Estimates, from a fitted model

As a reference point, SmP3N6 has an ML-estimated index of refraction of 2.18.
As a reference point, Te0.23Se0.77 has an ML-estimated band gap of 0.85 eV.
As a reference point, Fe4Ca11(PCl4)4 has an ML-estimated atomic volume Ω of 24 Å³.
As a reference point, Al0.94In0.06Sb has an ML-estimated elastic stiffness c_12 of 40.3 GPa.